These calculated values have been blurred a little, so none is exact

formula; space group; case; theory; remark; result
HfO2; Pca21; W migration by the vacancy mechanism, polar orthorhombic, on Hf's site, paired with a vacancy of Hf, charge -2; approximate r2SCAN; -; migration barrier (along [1 0 0]) 2.55 eV
ZnTe; F-43m; Al interstitial carrying total charge +3, zinc-blende; approximate HSE06; In r2SCAN a form with the displaced host atom further from the guest, or the host further rearranged, lies up to 0.5 eV below the lowest compact form; kinetic barrier to long-range diffusion (in all three dimensions) 0.94 eV
TiO2; I41/amd; Sn in interstitial configuration [+4], anatase; approximate r2SCAN; In r2SCAN a form with the displaced host atom further from the guest, or the host further rearranged, lies up to 0.2 eV below the lowest compact form; energy barrier for diffusion (excluding formation) (in all three dimensions) 1.54 eV
InP; F-43m; interstitial Ta diffusion, zinc-blende, charge +4, unpaired electrons: 1; approximate HSE06; -; kinetic barrier to long-range diffusion (in all three dimensions) 1.54 eV
orthorhombic YF3; -; O on interstitial sites [-2]; approximate r2SCAN; -; hopping barrier for long-range diffusion (within the (1 0 0) plane) 0.92 eV